Machine-learning estimates, not calculations

Task: estimate the surrogate r²SCAN+rVV10 result for BaTe$_2$(100) [I4/mcm] covered by BaAg$_5$(10$\bar{1}$0) [P6/mmm] (remark: this method failed a lab check: work of separation).
Answer: work of separation 1.6 J/m²

Q: What does surrogate r²SCAN+rVV10 give for SrF$_2$(111) [Fm$\bar{3}$m] covered by BaSiF$_6$(11$\bar{2}$0) [R$\bar{3}$m]?
A: The work of separation is 0.49 J/m².

Task: estimate the surrogate r²SCAN+rVV10 result for NbTe$_4$(110) [P4/mcc] covered by Mo$_2$C(101) [Pbcn].
Answer: work of separation 2.4 J/m²

Task: estimate the surrogate r²SCAN+rVV10 result for Na(100) [Im$\bar{3}$m] covered by NbAs(103) [I4$_1$md].
Answer: work of separation 1.11 J/m²

Q: What does surrogate r²SCAN+rVV10 give for Ni(100) [Fm$\bar{3}$m] covered by NiSi(001) [Pnma]?
A: The work of separation is 4.16 J/m².

Q: What does surrogate r²SCAN+rVV10 give for Pb(111) deposited on C(0001) (graphite structure) (remark: this method failed its lab check)?
A: The work of separation is 0.36 J/m².

Task: estimate the surrogate r²SCAN+rVV10 result for W(110) deposited on TaSi$_2$(10$\bar{1}$1) (C40 type) (remark: this method has passed no lab check, and failed one on pairs that react).
Answer: work of separation 4.53 J/m²

Task: estimate the surrogate r²SCAN+rVV10 result for P-6m2 TaN(11-20) on I4/mcm CuAl2(101).
Answer: work of separation 3.1 J/m²

Task: estimate the surrogate r²SCAN+rVV10 result for Fm-3m K2S(110) on Fm-3m PbS(110).
Answer: work of separation 0.57 J/m²

Task: estimate the surrogate r²SCAN+rVV10 result for PbBr$_2$(001) [Pnma] covered by CaMg$_2$Sb$_2$(0001) [P$\bar{3}$m1].
Answer: work of separation 0.66 J/m²

Task: estimate the surrogate r²SCAN+rVV10 result for Pnma Co2Si(001) on P63/mmc Zr2InN(0001).
Answer: work of separation 4.37 J/m²

Q: What does surrogate r²SCAN+rVV10 give for Pm-3m HfRu(110) on Fm-3m ThO2(110) (remark: this method failed a lab check: work of separation)?
A: The work of separation is 1.57 J/m².

Task: estimate the surrogate r²SCAN+rVV10 result for Li$_2$S(110) [Fm$\bar{3}$m] covered by Mg(10$\bar{1}$1) [P6$_3$/mmc] (remark: this method failed a lab check: work of separation).
Answer: work of separation 0.6 J/m²

Task: estimate the surrogate r²SCAN+rVV10 result for CuAlO$_2$(10$\bar{1}$0) [P6$_3$/mmc] covered by NiSb$_2$(101) [Pnnm] (remark: this method failed a lab check: work of separation).
Answer: work of separation 0.48 J/m²

Task: estimate the surrogate r²SCAN+rVV10 result for ZnCl$_2$(100) [Pna2$_1$] covered by TiSi$_2$(111) [Fddd] (remark: this method failed a lab check: work of separation).
Answer: work of separation 0.61 J/m²

Q: What does surrogate r²SCAN+rVV10 give for B$_6$As(10$\bar{1}$1) [R$\bar{3}$m] covered by BiInO$_3$(010) [Pna2$_1$]?
A: The work of separation is 2.78 J/m².

Task: estimate the surrogate r²SCAN+rVV10 result for SrCaSi(001) [Pnma] covered by BaCl$_2$(001) [Pnma].
Answer: work of separation 0.99 J/m²

Task: estimate the surrogate r²SCAN+rVV10 result for ZrTe$_2$(0001) [P$\bar{3}$m1] covered by Bi$_2$Ru$_2$O$_7$(111) [Fd$\bar{3}$m].
Answer: work of separation 0.44 J/m²

Task: estimate the surrogate r²SCAN+rVV10 result for ZrSi(010) [Cmcm] covered by NbTe$_2$(10$\bar{1}$) [C2/m].
Answer: work of separation 1.02 J/m²

Task: estimate the surrogate r²SCAN+rVV10 result for SrZrN$_2$(10$\bar{1}$4) [R$\bar{3}$m] covered by ScTaO$_4$(010) [P2/c].
Answer: work of separation 1.22 J/m²

Q: What does surrogate r²SCAN+rVV10 give for As$_2$O$_5$(100) [P2$_1$2$_1$2$_1$] covered by GdSb(100) [Fm$\bar{3}$m] (remark: this method failed a lab check: work of separation)?
A: The work of separation is 2.78 J/m².

Q: What does surrogate r²SCAN+rVV10 give for P63/mmc Pm(0001) on P63/mmc Be(0001)?
A: The work of separation is 2.74 J/m².

Task: estimate the surrogate r²SCAN+rVV10 result for RuAl$_2$(001) [Fddd] covered by Ti$_2$GaC(0001) [P6$_3$/mmc] (remark: this method failed a lab check: work of separation).
Answer: work of separation 4.31 J/m²

Task: estimate the surrogate r²SCAN+rVV10 result for Fm-3m Ca(110) on Amm2 BaTiO3(100) (remark: this method failed a lab check: work of separation).
Answer: work of separation 2.38 J/m²

Q: What does surrogate r²SCAN+rVV10 give for P63/mmc Ru(0001) on F-43m YPtSb(110) (remark: this method failed a lab check: work of separation)?
A: The work of separation is 3.03 J/m².

Q: What does surrogate r²SCAN+rVV10 give for Li$_2$AgSb(100) [F$\bar{4}$3m] covered by NaScO$_2$(10$\bar{1}$4) [R$\bar{3}$m]?
A: The work of separation is 0.9 J/m².

Task: estimate the surrogate r²SCAN+rVV10 result for Pnma Ir2Si(001) on C2/m As2Te3(100) (remark: this method failed a lab check: work of separation).
Answer: work of separation 1.58 J/m²

Task: estimate the surrogate r²SCAN+rVV10 result for MgF$_2$(100) [P4$_2$/mnm] covered by Ti$_8$C$_5$(01$\bar{1}$2) [R$\bar{3}$m] (remark: this method failed a lab check: work of separation).
Answer: work of separation 0.94 J/m²

Q: What does surrogate r²SCAN+rVV10 give for W(100) [Im$\bar{3}$m] covered by ScSi(111) [Cmcm]?
A: The work of separation is 4.13 J/m².

Task: estimate the surrogate r²SCAN+rVV10 result for BP(100) [F$\bar{4}$3m] covered by CdSe(110) [F$\bar{4}$3m].
Answer: work of separation 1.16 J/m²

Q: What does surrogate r²SCAN+rVV10 give for HoRh(111) [Pm$\bar{3}$m] covered by Cr$_5$B$_3$(101) [I4/mcm]?
A: The work of separation is 4.32 J/m².

Task: estimate the surrogate r²SCAN+rVV10 result for LaZn$_5$(10$\bar{1}$0) [P6/mmm] covered by NbIr(110) [P4/mmm].
Answer: work of separation 3.49 J/m²